* BiGaO3/Sr0.5Ba0.5TiO3 interface, coherently strained to (001)-oriented NaTaO3: an ML model of a dielectric-dependent hybrid+SOC (remark: this method failed a lab check) conduction band lineup (Ba0.5Sr0.5TiO3 measured from BiGaO3) -0.6 eV
* BiLuO3/BaSnO3 interface, coherently strained to (001)-oriented BiScO3: an ML model of a dielectric-dependent hybrid+SOC (remark: this method failed a lab check) conduction band lineup (BaSnO3 measured from BiLuO3) -1.8 eV
* PbHfO3/Pb0.5Ba0.5SnO3 interface, coherently strained to (001)-oriented CaZr0.75Ti0.25O3: an ML model of a dielectric-dependent hybrid+SOC (remark: this method failed a lab check) conduction band lineup (Ba0.5Pb0.5SnO3 measured from PbHfO3) -0.7 eV
* β-Al1.25Ga0.75O3/β-In0.5Ga1.5O3 on β-Al0.25Ga1.75O3(−201): an ML model of a dielectric-dependent hybrid+SOC (remark: this method failed a lab check) conduction band lineup (β-In0.5Ga1.5O3 measured from β-Al1.25Ga0.75O3) -1.3 eV
* BaHf0.25Ti0.75O3/PbHf0.25Ti0.75O3 on La0.5Y0.5ScO3(001): an ML model of a dielectric-dependent hybrid+SOC (remark: this method failed a lab check) conduction band lineup (PbHf0.25Ti0.75O3 measured from BaHf0.25Ti0.75O3) 0.0 eV
* β-Ga1.75In0.25O3/β-Al0.75In0.5Ga0.75O3 interface, coherently strained to (010)-oriented β-Al0.5Ga1.5O3: an ML model of a dielectric-dependent hybrid+SOC (remark: this method failed a lab check) conduction band lineup (β-Al0.75In0.5Ga0.75O3 measured from β-In0.25Ga1.75O3) 0.2 eV
* BaTi0.75Zr0.25O3/SrHf0.25Zr0.75O3 interface, coherently strained to (001)-oriented Ba0.5Sr0.5Hf0.25Sn0.75O3: an ML model of a dielectric-dependent hybrid+SOC (remark: this method failed a lab check) conduction band lineup (SrZr0.75Hf0.25O3 measured from BaZr0.25Ti0.75O3) 2.1 eV
* β-Al0.25In0.5Ga1.25O3/β-Ga1.75In0.25O3 interface, coherently strained to (001)-oriented β-Al0.5In0.5GaO3: an ML model of a dielectric-dependent hybrid+SOC (remark: this method failed a lab check) conduction band lineup (β-In0.25Ga1.75O3 measured from β-Al0.25In0.5Ga1.25O3) 0.0 eV
* PbZr0.25Ge0.75O3/SrTiO3 on SrHf0.5Ti0.5O3(001): an ML model of a dielectric-dependent hybrid+SOC (remark: this method failed a lab check) conduction band lineup (SrTiO3 measured from PbZr0.25Ge0.75O3) -0.2 eV
* LaGaO3/BiAlO3 on SrTiO3(001): an ML model of a dielectric-dependent hybrid+SOC (remark: this method failed a lab check) conduction band lineup (BiAlO3 measured from LaGaO3) -2.2 eV
* β-Al1.5In0.25Ga0.25O3/β-AlGaO3 on β-Al1.25In0.25Ga0.5O3(010): an ML model of a dielectric-dependent hybrid+SOC (remark: this method failed a lab check) conduction band lineup (β-AlGaO3 measured from β-Al1.5In0.25Ga0.25O3) 0.2 eV
* LaScO3/Na0.5K0.5SbO3 interface, coherently strained to (001)-oriented SrTiO3: an ML model of a dielectric-dependent hybrid+SOC (remark: this method failed a lab check) conduction band lineup (K0.5Na0.5SbO3 measured from LaScO3) -4.0 eV